Output of a DFT surrogate

We ran ML-r2SCAN+rVV10 on monoclinic As$_{2}$Te$_{3}$(100) with a cubic MgPd(110) overlayer (remark: this method failed a lab check) and found that its work of separation is 1.0 J/m2.
We ran ML-r2SCAN+rVV10 with HSE06 band edges on hexagonal WB$_{2}$(0001) on tetragonal BaWO$_{4}$(001) (remark: this method failed a lab check) and found that its Schottky barrier to the conduction band is 1.5 eV.
We ran ML-r2SCAN+rVV10 on a-Si–Ga–O (31.4 at.% Si, 2.4 at.% Ga and 66.3 at.% O) (remark: a learned potential made the glass) and found that its modulus of elasticity is 67 GPa.
We ran ML-HSE06 + SOC on Ge/Al$_{0.75}$Ga$_{0.25}$As grown on GaAs(001) (remark: this method failed a lab check) and found that its valence band offset (Ge relative to Al$_{0.75}$Ga$_{0.25}$As) is 1.1 eV.
We ran ML-RPBE on the (211) surface of GaZnPt$_{2}$Ca (space group I$\bar{4}$m2) and found that its RPBE ΔE$_{ads}$(*N) is 0.8 eV.
When Fe$_{5}$O$_{9}$ (space group P$\bar{1}$) is calculated with ML-r2SCAN+U (remark: without LO-TO splitting), the highest-frequency Γ mode without LO–TO splitting is 705 cm^-1.
When a dilute solid solution of vanadium in aluminum (Al) (space group I4$_{1}$/amd) is calculated with ML-r2SCAN, the solution energy relative to the elemental solute is -0.6 eV.
When Cu$_{3}$TlO$_{2}$ (space group R$\bar{3}$m) (at 300 K) is calculated with ML-r2SCAN+U, the lattice thermal conductivity κ$_{l}$ in the absence of isotopic disorder is 1.3 W/m·K.
When neutral V$_\text{Os}$ in Cu$_{3}$Os$_{5}$Er$_{8}$ (space group Pmm2) (Os-rich) is calculated with ML-r2SCAN, the E$_{f}$ is 0.5 eV.
We ran ML-r2SCAN on a-Si–La–Mg–O–N (25.2 at.% Si, 13.2 at.% La, 1.6 at.% Mg, 36 at.% O and 24 at.% N) (remark: a learned potential made the glass) and found that its energy of formation is -2.4 eV atom⁻¹.
When a ZrNi$_{2}$Si$_{2}$ contact on BeTe(001) is calculated with ML-r2SCAN with HSE06 band edges (remark: this method failed a lab check), the Schottky barrier to the conduction band is 2.0 eV.
We ran ML-HSE06 on Mn4Se3NO16F4 (space group P-1) and found that its predicted band gap is 2.0 eV.